Calculated results with some random noise added

| Compound | System | Functional | Charge-state transition level (−1/+2) referenced to the VBM [eV] |
|---|---|---|---|
| GaN (gallium(III) nitride) | C_N-C_N complex | approximate HSE06 | 1.52 |